compound, symmetry, theory, result
Rh26In17Eu7, "I4mm, #107", ML-DFT (r2SCAN), plasma frequency ωp 2.21 eV
Fe15Sb5S12O18, R-3, ML-r2SCAN+rVV10, E_form -1.08 eV atom⁻¹